Neural-network predictions

ML-r2SCAN meta-GGA run on amorphous Al₂O₃ with a WMo metal gate (remark: a learned potential made the glass; this method failed a lab check) finished: metal gate effective work function = 4.00 eV
ML-r2SCAN meta-GGA run on amorphous Al₂O₃ with a crystalline Cu₃ScC₄ metal gate (remark: a learned potential made the glass; this method failed a lab check) finished: metal gate effective work function = 3.84 eV
ML-r2SCAN meta-GGA run on amorphous HfSiO₄ with a Pt₃Bi metal gate, with 2 interfacial O atoms per nm² (remark: a learned potential made the glass; this method failed a lab check) finished: metal gate effective work function = 5.24 eV
ML-r2SCAN meta-GGA run on amorphous SiO₂ with a CaAl metal gate (remark: a learned potential made the glass; this method failed a lab check) finished: metal gate effective work function = 2.98 eV
ML-r2SCAN meta-GGA run on crystalline MoScC2 on amorphous HfO2 with 7 O/nm² between them (remark: a learned potential made the glass; this method failed a lab check) finished: metal gate effective work function = 3.98 eV
ML-r2SCAN meta-GGA run on crystalline TaAlN2 on amorphous Al2O3 (remark: a learned potential made the glass; this method failed a lab check) finished: metal gate effective work function = 4.03 eV
ML-r2SCAN meta-GGA run on amorphous Al₂O₃ with a Mg₃Re metal gate (remark: a learned potential made the glass; this method failed a lab check) finished: metal gate effective work function = 3.35 eV
ML-r2SCAN meta-GGA run on amorphous ZrO₂ with a Co₃Pb metal gate, with 2 interfacial O atoms per nm² (remark: a learned potential made the glass; this method failed a lab check) finished: metal gate effective work function = 4.56 eV
ML-r2SCAN meta-GGA run on amorphous HfO₂ with a crystalline Al₃MoC₄ metal gate (remark: a learned potential made the glass; this method failed a lab check) finished: metal gate effective work function = 3.56 eV
ML-r2SCAN meta-GGA run on amorphous ZrO₂ with a Si₃Al metal gate (remark: a learned potential made the glass; this method failed a lab check) finished: metal gate effective work function = 3.68 eV
ML-r2SCAN meta-GGA run on amorphous Al₂O₃ with a Bi₃Pb metal gate (remark: a learned potential made the glass; this method failed a lab check) finished: metal gate effective work function = 4.21 eV
ML-r2SCAN meta-GGA run on amorphous ZrO₂ with a crystalline Y metal gate (remark: a learned potential made the glass; this method failed a lab check) finished: metal gate effective work function = 3.51 eV
ML-r2SCAN meta-GGA run on amorphous ZrO₂ with a TlY metal gate (remark: a learned potential made the glass; this method failed a lab check) finished: metal gate effective work function = 3.56 eV
ML-r2SCAN meta-GGA run on amorphous ZrO₂ with a Pd₃Si metal gate (remark: a learned potential made the glass; this method failed a lab check) finished: metal gate effective work function = 4.47 eV
ML-r2SCAN meta-GGA run on amorphous Al₂O₃ with a crystalline Cr₃Al metal gate, with 7 interfacial O atoms per nm² (remark: a learned potential made the glass; this method failed a lab check) finished: metal gate effective work function = 4.79 eV
ML-r2SCAN meta-GGA run on amorphous HfSiO₄ with a crystalline Zr metal gate, with 7 interfacial O atoms per nm² (remark: a learned potential made the glass; this method failed a lab check) finished: metal gate effective work function = 3.92 eV
ML-r2SCAN meta-GGA run on amorphous Al₂O₃ with a CaLa metal gate (remark: a learned potential made the glass; this method failed a lab check) finished: metal gate effective work function = 3.31 eV
ML-r2SCAN meta-GGA run on amorphous SiO₂ with a Cd₃Ti metal gate (remark: a learned potential made the glass; this method failed a lab check) finished: metal gate effective work function = 3.72 eV
ML-r2SCAN meta-GGA run on amorphous HfO₂ with a crystalline Ni₃Zn metal gate (remark: a learned potential made the glass; this method failed a lab check) finished: metal gate effective work function = 4.51 eV
ML-r2SCAN meta-GGA run on crystalline Ti3Ir on amorphous ZrO2 with 7 O/nm² between them (remark: a learned potential made the glass; this method failed a lab check) finished: metal gate effective work function = 3.70 eV
ML-r2SCAN meta-GGA run on amorphous ZrO₂ with an IrCr metal gate (remark: a learned potential made the glass; this method failed a lab check) finished: metal gate effective work function = 4.44 eV
ML-r2SCAN meta-GGA run on TlZr on amorphous Al2O3 (remark: a learned potential made the glass; this method failed a lab check) finished: metal gate effective work function = 3.87 eV
ML-r2SCAN meta-GGA run on amorphous Al₂O₃ with a largely disordered PtAg metal gate (remark: a learned potential made the glass; this method failed a lab check) finished: metal gate effective work function = 4.85 eV
ML-r2SCAN meta-GGA run on amorphous Al₂O₃ with an InNb metal gate (remark: a learned potential made the glass; this method failed a lab check) finished: metal gate effective work function = 4.13 eV